Surrogate-model predictions

| Compound | Symmetry | Case | Method | Result |
|---|---|---|---|---|
| germanium | - | Be_i-Ni_i pair | ML-predicted HSE06 | energy released by the reaction Be_i(+1) + Ni_i(0) → Be_i–Ni_i(+1) 0.26 eV |
| sinoite (Si2N2O) | - | substitutional Te on the N site with Se occupying one O site as its nearest neighbour | ML-HSE06 | equilibrium binding energy at the conduction band's bottom -0.07 eV |
| 4H-SiC | - | In_C-V_C pair | ML-HSE06 | binding energy of the +2 complex 2.23 eV |
| zinc-blende GaSb | F-43m | nearest-neighbour configuration of the Hf-on-Ga substitution and Mn at an interstitial site | estimated HSE06 | energy released by the reaction Hf_Ga(+1) + Mn_i(0) + e⁻ → Hf_Ga–Mn_i(0) 0.31 eV |
| hexagonal BN | - | Mn on B's site next to interstitial Be | ML-estimated HSE06 | binding energy (Fermi level at the conduction band's bottom) 1.32 eV |
| β-Ga2O3 | - | Sr in place of one Ga atom paired with a missing Ga atom | ML-estimated HSE06 | charge-conserving binding energy for Sr_Ga(-1) + v_Ga(-2) → Sr_Ga–v_Ga(-3) 0.14 eV |
| wurtzite ZnO | - | 1NN complex of the Cl-on-O substitution with Zn at a site normally held by O | ML-predicted HSE06 | Fermi-level-dependent binding energy at the valence band's top -1.29 eV |
| monoclinic ZrO2 | - | interstitial Mn atom directly beside one W atom in place of a host Zr atom | ML-HSE06 | fixed-charge binding energy (q = +1) 0.75 eV |